Estimates for ideal, clean interfaces

According to ML-estimated r2SCAN+rVV10, Fm-3m Co(111) on P21/c Co2Al9(101) has an interface separation energy of 3.77 J m-2. According to ML-estimated r2SCAN+rVV10, Pm-3m VRh3(100) on I41/a CaMoO4(001) (remark: this method failed a lab check: work of separation) has an interface separation energy of 2.14 J m-2. At the ML-estimated r2SCAN+rVV10 level, a NiAl (111)/BaCO3 (100) junction (remark: this method failed a lab check: work of separation) shows an interface separation energy of 0.84 J m-2. According to ML-estimated r2SCAN+rVV10, a ThN (100)/NbP (001) junction has an interface separation energy of 2.61 J m-2. According to ML-estimated r2SCAN+rVV10, P6/mmm TaB2(10-12) on R-3c AlF3(01-12) (remark: this method failed a lab check: work of separation) has an interface separation energy of 0.68 J m-2. According to ML-estimated r2SCAN+rVV10, I4/mmm Mn2Au(110) on Im-3m Na(100) has an interface separation energy of 1.05 J m-2. According to ML-estimated r2SCAN+rVV10, Fd-3m NdMg2(111) on P21/m Ir4Si5(001) has an interface separation energy of 3.25 J m-2. According to ML-estimated r2SCAN+rVV10, Cmmm BiTi8O7(010) on R-3m LiRhO2(0001) (remark: this method failed a lab check: work of separation) has an interface separation energy of 0.77 J m-2.